Compound, Space group, System, Theory, Remark, Result
amorphous Sb4Se76Te20, -, -, ML-r²SCAN+rVV10, a learned potential made the glass, mass per unit volume 4.72 g/cm^3
BiNiF5, P21/c, -, ML-DFT (r2SCAN), -, electron effective mass 3.3 m_e
Ag2BaGeS4(001) on top of Al4CO4(010), -, -, ML-r²SCAN+rVV10 with HSE06 band edges, -, band offset VBM(film) − VBM(substrate) 2.43 eV
SnCu2Ca6, "Immm, orthorhombic", -, ML-DFT (r2SCAN), -, free-carrier plasma frequency 2.16 eV
Co, P63/mmc, dilute Se solute, ML-DFT (r2SCAN), -, solution enthalpy referenced to the pure solute element 0.96 eV
PrB6(111) with a NbP(001) overlayer, -, -, ML-r²SCAN+rVV10, this method failed a lab check, work of separation (WoS) 3.27 J/m²
Rb3CsBr4, R-3m, -, ML-r²SCAN+rVV10, -, shear modulus G 7.0 GPa
Ag3Y2Na9Cl6F12, "Pm-3m, cubic", -, ML-r²SCAN+rVV10, -, electron effective mass 0.57 m_e
GaBi5F6, "R32, rhombohedral", -, ML-DFT (r2SCAN), -, heat of formation -1.67 eV/atom
YbPu6As12Rh3Se2, "P4/mmm, tetragonal", -, ML-DFT (r2SCAN), -, free-carrier plasma frequency 2.53 eV
Pt(111) on N-ended TaN(11−21) (ε-TaN structure), -, -, ML-r²SCAN+rVV10, this method failed a lab check, interfacial cleavage energy 3.32 J/m²
CaPo5O11, C2/c, (100) surface, ML-RPBE, -, ΔE_N (RPBE) 2.62 eV
Te16Na16N4O6S2, "P-1, triclinic", -, ML-r²SCAN+rVV10, -, electron effective mass 0.71 m_e
"interface of β-(Al0.375Ga0.625)2O3 with β-(Al0.75In0.25)2O3, strained to β-Al0.25In0.25Ga1.5O3 (−201)", -, -, an ML model of a dielectric-dependent hybrid+SOC, this method failed a lab check, band offset VBM(first layer) − VBM(second layer) 0.03 eV
Pt12In3Sb, P4/mmm, -, ML-DFT (r2SCAN), -, free-carrier plasma frequency 2.54 eV
Ca2AtBr3, "R-3m, rhombohedral", -, ML-hybrid DFT (HSE06), -, predicted bandgap 4.62 eV
Al3SiCN3, Cmc21, -, ML-DFT (r2SCAN), -, electron effective mass 0.41 m_e
TcBa2NaH6, "Fm-3m, cubic", -, ML-DFT (r2SCAN), -, heat of formation -0.47 eV/atom
a-(SrO)0.857(La2O3)0.143, -, -, ML-r²SCAN with HSE06's shift, a learned potential made the glass; this method failed a lab check, predicted Tauc gap energy E_T 3.97 eV
ScCoTe (110), "F-43m, cubic", -, ML-DFT (r2SCAN), -, γ_surf 1.29 J/m²
Mg2B25, "P-4n2, tetragonal", -, ML-DFT (r2SCAN), -, free-carrier plasma frequency 2.51 eV
ordered Mg0.75Zn0.25O, "Cm, monoclinic", magnesium-site lithium, ML-r²SCAN with HSE06 band edges, further charges may be stable, acceptor ionization energy (−1/0) 1.50 eV
Ti3Pd5 deposited on ZnO(000-1), -, -, ML-r²SCAN with HSE06 band edges, this method failed a lab check, E_c − E_F at the interface 0.22 eV
"a-Fe6Si94 (at.%, density 2.368 g/cm³)", -, -, ML-r²SCAN+rVV10, a learned potential made the glass, ΔE_f 0.24 eV/atom